ML estimates for possibly hypothetical materials:

ML-r²SCAN gives Ga$_{2}$Mg$_{8}$Pd in C2/m, #12 a cohesive energy with spin-orbit coupling of 2.35 eV/atom.
ML-r²SCAN gives Li2Mg3 in R-3m a cohesive energy with spin-orbit coupling of 1.76 eV/atom.
ML-r²SCAN gives Sc16GePt7Au16 in P-31m a cohesive energy with spin-orbit coupling of 4.96 eV/atom.
ML-r²SCAN predicts that Pd$_{2}$ZrHfC$_{4}$ in P4mm, #99 has a cohesive energy with spin-orbit coupling of 6.53 eV/atom.